## AuAl2/AlN (000-1) Schottky contact
ML-r²SCAN results
interface energy: 1.94 J/m²

## CsClO4 (P4/n)
ML-HSE06, on the structure from r2SCAN results
electronic permittivity in HSE06: 2.20